NaSmP2S6 (space group P21/c), phosphorus-on-samarium antisite, in the growth environment that most promotes this defect; ML-r2SCAN with HSE06 band edges (remark: further charges may be stable); midgap formation energy: 0.95 eV